Rough figures, taken from calculations and perturbed at random

α-quartz SiO2 (P3221), Mg_Si-K_i complex | approximate HSE06 | fixed-charge binding energy (q = 0): 2.07 eV
beta-Ga2O3, Mg at a Ga site beside Be in place of one Ga atom | approximate HSE06 (remark: the host may rearrange around Be_Ga–Mg_Ga(+1)) | binding energy when E_F lies at the host's own trapped hole's level: 0.45 eV
alpha-GaN, F on N's site next to P on N's site | approximate HSE06 | fixed-charge binding energy (q = 0): 0.41 eV
4H-SiC, complex of Ti on the Si site and a C_i interstitial | approximate HSE06 | complex binding energy, Ti_Si(0) + C_i(0) → Ti_Si–C_i(0): 0.97 eV
monoclinic HfO2, Si_Hf-V_O complex | approximate HSE06 | binding energy (positive if they attract) (Fermi level at the host's own trapped hole's level): 0.56 eV
silicon, Al substituting for Si as a nearest neighbour of the V_Si defect | approximate HSE06 | binding energy with pair and constituents neutral: 1.51 eV
monoclinic ZrO2, Al_Zr-Sr_Zr complex | approximate HSE06 (remark: the host may rearrange around Al_Zr–Sr_Zr(0); the host may rearrange around Sr_Zr(0)) | binding energy of the 0 complex: 1.24 eV
crystalline InGaZnO4, with Ga and Zn ordered in rows, nearest-neighbor pair of a zinc atom occupying a gallium site and a Li_Zn substitution | approximate HSE06 | binding energy of the complex formed via Li_Zn(-1) + Zn_Ga(0) → Li_Zn–Zn_Ga(-1): 0.02 eV
α-Al2O3, complex of substitutional C on the O sublattice and Ga at an Al site | approximate HSE06 | fixed-charge binding energy (q = 0): -0.09 eV